# Estimates from a network trained on simulations for possibly hypothetical materials

Calculations on Si on P's site in RhSbP [P21/c] with ML-DFT-HSE06 (remark: further charges may be stable) yield an ε(0/−) − E_v of 0.0 eV. With ML-DD-RSH-CAM, we obtain for C_As in Sr3Al3Ge2AsO14 [P321] (remark: further charges may be stable) an ε(0/−) − E_v of 3.4 eV. With ML-DFT-HSE06, we obtain for Nb_La in LaNb3O9 [P2_1/m] (remark: further charges may be stable) an ε(0/−) − E_v of 3.8 eV. Calculations on Li_Ca in Ca4Pb3O10 [I4/mmm] with ML-DD-RSH-CAM (remark: further charges may be stable) yield an ε(0/−) − E_v of 1.5 eV. With ML-r²SCAN with HSE06 band edges, we obtain for Cs_Ba in BaCa2MgSi2O8 [P-3] (remark: further charges may be stable) an ε(0/−) − E_v of 1.6 eV. With ML-DD-RSH-CAM, we obtain for Co on Nd's site in Nd2(HPO3)3·H2O [P21/c] (remark: further charges may be stable; 4f levels left out) an ε(0/−) − E_v of 2.7 eV. With ML-DFT-HSE06, we obtain for Ti_Sc in ScSb3Te6 [R-3m] (remark: further charges may be stable) an ε(0/−) − E_v of 0.6 eV. Calculations on Li_Zn in BaZn2Si2O7 [Cmcm] with ML-r²SCAN with HSE06 band edges (remark: further charges may be stable) yield an ε(0/−) − E_v of 1.5 eV. With ML-r²SCAN with HSE06 band edges, we obtain for V_P in Cd2Ge2As3P [C2] (remark: further charges may be stable) an ε(0/−) − E_v of 0.3 eV. With ML-r²SCAN+rVV10 with HSE06 band edges, we obtain for V_Zn in ordered Hg0.5Zn0.5Te [P3m1] (remark: further charges may be stable) an ε(0/−) − E_v of 0.1 eV. Calculations on Fr_Ba in Ba2CeO4 [I4/mmm] with ML-r²SCAN with HSE06 band edges (remark: further charges may be stable) yield an ε(0/−) − E_v of 0.8 eV. With ML-DFT-HSE06, we obtain for As_S in Sc3ONS2 [C2/m] (remark: further charges may be stable) an ε(0/−) − E_v of 1.3 eV. Calculations on Te_O in PrP3O9·5H2O [P-1] with ML-r²SCAN+rVV10 with HSE06 band edges (remark: further charges may be stable; 4f levels left out) yield an ε(0/−) − E_v of 5.3 eV. Calculations on Se_Be in ordered BeTe0.125Se0.875 [P-1] with ML-r²SCAN with HSE06 band edges (remark: further charges may be stable) yield an ε(0/−) − E_v of 1.9 eV. With ML-DFT-HSE06, we obtain for S_Cd in ordered Cd0.5Mg0.5S [Pna2_1] (remark: further charges may be stable) an ε(0/−) − E_v of 2.1 eV. With ML-r²SCAN with HSE06 band edges, we obtain for Be_B in Sr6CaHf(BO3)6 [R-3] (remark: further charges may be stable) an ε(0/−) − E_v of 1.5 eV. With ML-r²SCAN with HSE06 band edges, we obtain for Mn on Al's site in Ga3AlSe4 [P63mc] (remark: further charges may be stable) an ε(0/−) − E_v of 0.6 eV. Calculations on C on N's site in Sr2CrN3 [P-1] with ML-r²SCAN with HSE06 band edges (remark: further charges may be stable) yield an ε(0/−) − E_v of 1.3 eV. With ML-DFT-HSE06, we obtain for V_Se in Bi4PoTe4Se [R3m] (remark: further charges may be stable) an ε(0/−) − E_v of 0.6 eV. With ML-DD-RSH-CAM, we obtain for F_O in Ge(SO3)2 [Pa-3] (remark: further charges may be stable) an ε(0/−) − E_v of 5.9 eV. Calculations on Si_i in Si3P4 [P6_3/m] with ML-DFT-HSE06 (remark: further charges may be stable) yield an ε(0/−) − E_v of 1.4 eV. With ML-DFT-HSE06, we obtain for Ni_In in ordered In0.2Al0.8Sb [Imm2] (remark: further charges may be stable) an ε(0/−) − E_v of 0.1 eV. Calculations on N_O in KCl·H2O [Cmcm] with ML-r²SCAN with HSE06 band edges (remark: further charges may be stable) yield an ε(0/−) − E_v of 3.6 eV. Calculations on vanadium on the Zr site in ZrSnMo4O16 [P2_12_12_1] with ML-DFT-HSE06 (remark: further charges may be stable) yield an ε(0/−) − E_v of 2.7 eV. Calculations on vanadium on the Hf site in hafnia [P2_1/c] with ML-PBE0 (remark: further charges may be stable) yield an ε(0/−) − E_v of 2.5 eV. With ML-r²SCAN with HSE06 band edges, we obtain for Ti_Ta in Sr2TaN3 [C2/c] (remark: further charges may be stable) an ε(0/−) − E_v of 0.8 eV. With ML-r²SCAN with HSE06 band edges, we obtain for Ge_Sb in PtSiSb [Pbca] (remark: further charges may be stable) an ε(0/−) − E_v of 0.0 eV. Calculations on P vacancy in Zn2Sn2As3P [C2] with ML-DFT-HSE06 (remark: further charges may be stable) yield an ε(0/−) − E_v of 0.6 eV. Calculations on V_Ca in CaMg2Bi2 [P-3m1] with ML-r²SCAN+rVV10 with HSE06 band edges (remark: further charges may be stable) yield an ε(0/−) − E_v of 0.0 eV. Calculations on C on P's site in ZnSnAsP [I212121] with ML-r²SCAN with HSE06 band edges (remark: further charges may be stable) yield an ε(0/−) − E_v of 0.0 eV. Calculations on N_O in Bi6Ti3TeO18 [P1] with ML-DFT-HSE06 (remark: further charges may be stable) yield an ε(0/−) − E_v of 1.5 eV. Calculations on As on Te's site in MgTe [P63mc] with ML-DFT-HSE06 (remark: further charges may be stable) yield an ε(0/−) − E_v of 0.9 eV.